# Values estimated by a neural network for known or invented materials

[ML-r2SCAN+U] Y7Cu16FeO32 (C2, no. 5): hole DOS effective mass = 5 m₀
[ML-r2SCAN+rVV10] Ba4Pt3O9 (P1): hole DOS effective mass = 8 m₀
[ML-r2SCAN] Li2BaSnSeS3 (Cm, no. 8): hole DOS effective mass = 1.1 m₀
[ML-r2SCAN+U] LiMn(CO3)2 (P-1, no. 2): hole DOS effective mass = 9 m₀
[ML-r2SCAN] caesium hexafluoroarsenate (CsAsF6) (R-3, no. 148): hole DOS effective mass = 37 m₀
[ML-r2SCAN+rVV10] RbKPtP2 (Cmcm, no. 63): hole DOS effective mass = 1.4 m₀
[ML-r2SCAN+rVV10] C9H15N5O3 (R3, no. 146): hole DOS effective mass = 12 m₀
[ML-r2SCAN] CsNpPuO6 (Imma): hole DOS effective mass = 5 m₀
[ML-r2SCAN] ordered K2Cd0.5Zn0.5Ge (C2/m, no. 12): hole DOS effective mass = 1.6 m₀
[ML-r2SCAN] BaWSeO5F2 (P21/c, no. 14): hole DOS effective mass = 5 m₀
[ML-r2SCAN+rVV10] KYTeSe3 (Cmcm, no. 63): hole DOS effective mass = 1.8 m₀
[ML-r2SCAN+rVV10] LiZrPtIn (F-43m): hole DOS effective mass = 4 m₀
[ML-r2SCAN] CuCa14ZnO16 (P4/mmm, no. 123): hole DOS effective mass = 7 m₀
[ML-r2SCAN] proustite silver orthothioarsenite: hole DOS effective mass = 0.6 m₀
[ML-r2SCAN+rVV10] Cs2Li2HfPo4 (C222, no. 21): hole DOS effective mass = 0.8 m₀
[ML-r2SCAN+rVV10] K2CoPt2Se4 (Fmmm): hole DOS effective mass = 2.9 m₀